Estimated by a model fitted to DFT

| Formula | Method | Remark | Work of separation [J/m²] |
|---|---|---|---|
| hexagonal NbB2 (11-20) on top of tetragonal Ni2B (211) | ML-predicted r2SCAN+rVV10 | - | 4.39 |
| trigonal CaCd2Sb2 (0001) on top of cubic Si (100) | ML-predicted r2SCAN+rVV10 | - | 1.28 |
| body-centered tetragonal In (101) on top of rock-salt ThSe (100) | ML-predicted r2SCAN+rVV10 | - | 1.33 |
| cubic ThN (100) on top of tetragonal InGaAs2 (100) [zincblende (110)] | ML-predicted r2SCAN+rVV10 | this method failed a lab check: work of separation | 1.43 |
| fcc Au (111) on top of cubic LaSn3 (111) | ML-predicted r2SCAN+rVV10 | - | 1.95 |
| Pbam Ru5Si3(110) on P-6m2 WC(10-11) | ML-predicted r2SCAN+rVV10 | - | 5.07 |
| P6/mmm YCu5(10-10) on P-6m2 MoP(10-11) | ML-predicted r2SCAN+rVV10 | - | 3.32 |
| tetragonal Ti3Ge (101) on top of orthorhombic Ni2Ge (001) | ML-predicted r2SCAN+rVV10 | - | 4.16 |
| tetragonal Ba2ZnN2 (001) on top of PbFCl-type LaSF (001) | ML-predicted r2SCAN+rVV10 | - | 0.78 |
| orthorhombic Rb2S3 (100) on top of zinc-blende AlSb (110) | ML-predicted r2SCAN+rVV10 | - | 0.8 |
| cubic CoGa (110) on top of cubic GaSb (100) | ML-predicted r2SCAN+rVV10 | this method failed a lab check: work of separation | 1.58 |
| Pm-3m Ti3InN(100) on P63/mmc AuSn(10-10) | ML-predicted r2SCAN+rVV10 | - | 2.42 |